compound  space group  system  functional  remark  result
Cu3ZrO5  P2/c  -  ML-DFT-r2SCAN  -  optical permittivity ε_opt 6.5
YAs (yttrium monoarsenide)  P63/mmc  (10-18) surface plane  ML-DFT-r2SCAN  -  E_vac − EF 3.4 eV
Sr3SbN  P63/mmc  -  ML-DFT-r2SCAN  -  G-modulus 26 GPa
bct indium(101) contact to α-Zn2SiO4(21-31)  -  -  ML-r2SCAN+rVV10 with HSE06 band edges  this method failed a lab check  n-type barrier height 1.4 eV
a-SiO2/a-HfO2 (oxide layer: 75% Ce + 25% P)  -  -  ML-DFT-r2SCAN  a learned potential made the glass; this method failed a lab check; the HfO2 is largely crystalline  Vt shift -0.56 V
LuCoAs  P-62m  -  ML-DFT-r2SCAN  -  G-modulus 78 GPa
Sc7SnV7O29(CO3)  Cm  (20-1) surface plane  ML-DFT-r2SCAN  -  E_surf 0.7 J m-2
amorphous Ta73C27 oxide  -  -  ML-r2SCAN+rVV10  a learned potential made the glass  elastic modulus 79 GPa